# Machine-learning estimates for materials that may not exist

With ML-r²SCAN, we obtain for the (110) surface of Ge2 Mg17 Mo1 Sr2 in I4/mmm an adsorption energy of O by r2SCAN of -2.3 eV.
With ML-r²SCAN, we obtain for the (10-11) surface of Bi3 Rh2 in R-3c an adsorption energy of H by r2SCAN of 0.0 eV.
With ML-RPBE, we obtain for the (100) surface of Lu7 S8 in Fm-3m an adsorption energy of H by RPBE of -0.1 eV.
With ML-RPBE, we obtain for the (110) surface of In4 Ir1 Mg5 Ni1 Rh2 in Pmm2 an adsorption energy of OH by RPBE of -0.9 eV.
With ML-r²SCAN, we obtain for the (11-1) surface of Y4O in C2/c an adsorption energy of OH by r2SCAN of -3.0 eV.
Calculations on the (101) surface of Ba8Au5Ge in I-4 with an ML model of the study of adsorption in HSE06+D4 (starting from r²SCAN's structures) yield an adsorption energy of OH by HSE06+D4 of -2.1 eV.
Calculations on the (110) surface of Ga4 Ta1 in Im-3m with an ML model of the study of adsorption in HSE06 (starting from r²SCAN's structures) yield an adsorption energy of HCOO by HSE06 of -2.2 eV.
Calculations on the (001) surface of EuNa2I4 in I-42m with an ML model of the study of adsorption in HSE06 (starting from r²SCAN's structures) yield an adsorption energy of H by HSE06 of 0.9 eV.
Calculations on the (110) surface of Co11 Si5 in Pm-3m with an ML model of the study of adsorption in HSE06+D4 (starting from r²SCAN's structures) yield an adsorption energy of S by HSE06+D4 of -2.5 eV.
With ML-RPBE, we obtain for the (130) surface of Br1 Cu1 Ge3 in Cmcm an adsorption energy of H by RPBE of -0.1 eV.
With an ML model of the study of adsorption in HSE06 (starting from r²SCAN's structures), we obtain for the (100) surface of perovskite ScRhO3 an adsorption energy of OH by HSE06 of -0.2 eV.
With ML-RPBE, we obtain for the (100) surface of N3 Nb2 in Pnma an adsorption energy of OH by RPBE of -0.2 eV.
Calculations on the (10-11) surface of Cu3 Lu1 Pt2 in R3m with ML-RPBE yield an adsorption energy of O by RPBE of -0.4 eV.
Calculations on the (111) surface of LaRh2Ga3 in Cmcm with an ML model of the study of adsorption in HSE06 (starting from r²SCAN's structures) yield an adsorption energy of C by HSE06 of 2.8 eV.
With an ML model of the study of adsorption in HSE06+D4 (starting from r²SCAN+rVV10's structures), we obtain for the (100) surface of Ba1 Ca3 Pd1 in I4mm an adsorption energy of O by HSE06+D4 of -2.8 eV.
Calculations on the (0001) surface of Pt2GaSn in P-6m2 with ML-RPBE yield an adsorption energy of OH by RPBE of 0.1 eV.